Estimated by a model fitted to DFT

Q: What does surrogate r²SCAN+rVV10 give for a cubic TiN(100)/orthorhombic CaTi2O4(010) junction?
A: The interfacial work of separation is 1.8 J m-2.

Q: What does surrogate r²SCAN+rVV10 give for a rock-salt HgPo(100)/rhombohedral As(0001) junction?
A: The interfacial work of separation is 0.5 J m-2.

Task: estimate the surrogate r²SCAN+rVV10 result for I4/mcm W2B(211) on Cmcm NiB(010).
Answer: interfacial work of separation 4.3 J m-2

Task: estimate the surrogate r²SCAN+rVV10 result for a hexagonal Nb5N6(0001)/orthorhombic Ag3Sn(100) junction.
Answer: interfacial work of separation 2 J m-2

Q: What does surrogate r²SCAN+rVV10 give for Pm-3m RuAl(110) on P-62m CaAgAs(10-10) (remark: this method failed a lab check: work of separation)?
A: The interfacial work of separation is 2.4 J m-2.

Task: estimate the surrogate r²SCAN+rVV10 result for an orthorhombic In4Te3(010)/tetragonal CdZnTe2(100) [zincblende (110)] junction.
Answer: interfacial work of separation 0.3 J m-2

Task: estimate the surrogate r²SCAN+rVV10 result for a kagome CoSn(10-10)/tetragonal ZnGa2S4(100) junction (remark: this method failed a lab check: work of separation).
Answer: interfacial work of separation 1.1 J m-2

Task: estimate the surrogate r²SCAN+rVV10 result for Si3N4(10−10) (α-silicon nitride type) covered by CuZn(110) (remark: this method failed its lab check).
Answer: interfacial work of separation 2.1 J m-2

Task: estimate the surrogate r²SCAN+rVV10 result for a L12 VRh3(100)/monoclinic HfS3(001) junction (remark: this method failed a lab check: work of separation).
Answer: interfacial work of separation 2.4 J m-2

Q: What does surrogate r²SCAN+rVV10 give for a D022 NbGa3(101)/tetragonal W5Si3(100) junction?
A: The interfacial work of separation is 2.8 J m-2.

Q: What does surrogate r²SCAN+rVV10 give for a hexagonal SrPd5(0001)/trigonal Ta2C(01-11) junction?
A: The interfacial work of separation is 4.2 J m-2.

Q: What does surrogate r²SCAN+rVV10 give for a L12 ScRh3(110)/cubic Cu3TaSe4(110) junction (remark: this method failed a lab check: work of separation)?
A: The interfacial work of separation is 2.2 J m-2.

Q: What does surrogate r²SCAN+rVV10 give for a tetragonal TiSb2(101)/tetragonal AgGaSe2(101) junction (remark: this method failed a lab check: work of separation)?
A: The interfacial work of separation is 1 J m-2.

Task: estimate the surrogate r²SCAN+rVV10 result for Sr-terminated cubic perovskite-type SrMoO3(001) covered by Na(110) (remark: this method has passed no lab check, and failed one on pairs that react).
Answer: interfacial work of separation 0.6 J m-2

Q: What does surrogate r²SCAN+rVV10 give for a monoclinic ZrSe3(001)/orthorhombic AlInN2(100) [wurtzite (11-20)] junction?
A: The interfacial work of separation is 0.5 J m-2.

Task: estimate the surrogate r²SCAN+rVV10 result for a β-WP2(111)/cubic LiZn(111) junction.
Answer: interfacial work of separation 1.8 J m-2

Q: What does surrogate r²SCAN+rVV10 give for a cubic ZrMo2(110)/MAX-phase Ti2AlN(0001) junction?
A: The interfacial work of separation is 4.3 J m-2.

Q: What does surrogate r²SCAN+rVV10 give for a cubic V3Ge(110)/C40 TaGe2(10-10) junction?
A: The interfacial work of separation is 5 J m-2.

Task: estimate the surrogate r²SCAN+rVV10 result for a tetragonal Mo5Ge3(110)/NaTl-type LiGa(110) junction.
Answer: interfacial work of separation 2.5 J m-2

Q: What does surrogate r²SCAN+rVV10 give for a bcc V(111)/rhombohedral KYS2(0001) junction (remark: this method failed a lab check: work of separation)?
A: The interfacial work of separation is 0.5 J m-2.

Q: What does surrogate r²SCAN+rVV10 give for a hexagonal Cr2AlC(0001)/cubic AcH2(111) junction?
A: The interfacial work of separation is 2.2 J m-2.

Task: estimate the surrogate r²SCAN+rVV10 result for a tetragonal Nb4N5(001)/trigonal CdAs2O6(10-10) junction (remark: this method failed a lab check: work of separation).
Answer: interfacial work of separation 3.2 J m-2

Task: estimate the surrogate r²SCAN+rVV10 result for Imm2 Cu2SnTe3(010) on I4/mmm Ba2PbO4(110) (remark: this method failed a lab check: work of separation).
Answer: interfacial work of separation 0.7 J m-2

Q: What does surrogate r²SCAN+rVV10 give for an α2-Ti3Al(10-10)/orthorhombic Pd3S(111) junction?
A: The interfacial work of separation is 4.3 J m-2.